Predictions of a model fitted to DFT for materials that may not exist.

Formula  Space group  Case  Theory  Remark  Result
Ni3RhAg  P21/m  -  ML-r2SCAN  -  Drude plasma frequency 4.47 eV
Ga₂NdRuO₆  C2/m  -  ML-r2SCAN and HSE06  -  static dielectric constant ε0 16.0
Ba3Ag2O5  Immm  -  ML-r2SCAN  -  ΔEf -1.86 eV atom⁻¹
copper (Cu)  Fm3̄m  isolated Sc solute atom  ML-r2SCAN  -  enthalpy of dissolution of the solute from its elemental form 0.03 eV
RbBaYWO6  P3  -  ML-r2SCAN  -  bulk elastic modulus 118 GPa
YW2Si2P  P4/mmm  (001) surface  ML-r2SCAN  -  electron work function 4.09 eV
CsLi₄NbO₅(0 2 1) slab  P1̄  -  ML-r2SCAN  -  E_vac − E_VBM 3.97 eV
Y3Ba on amorphous Al2O3  -  -  ML-r2SCAN  a learned potential made the glass  rigid work of separation 3.04 J m-2